Properties predicted by machine learning for known or invented materials

When melt-quenched amorphous Ti49Ni20B6P25 is calculated with ML-r2SCAN (remark: a learned potential made the glass), the ρ is 5.32 g/cm3.
We ran ML-r2SCAN and r2SCAN+rVV10 on SbAs3S6 [P21/m] and found that its electronic dielectric constant is 11.7.
When R-3m BaGeF6(11-20) on Pnma Mg2SiO4(100) is calculated with ML-r2SCAN+rVV10 (remark: this method failed a lab check), the interfacial work of separation is 0.78 J/m2.
When amorphous Ba34Te66 is calculated with ML-r2SCAN+rVV10 (remark: a learned potential made the glass), the Young's modulus is 25.5 GPa.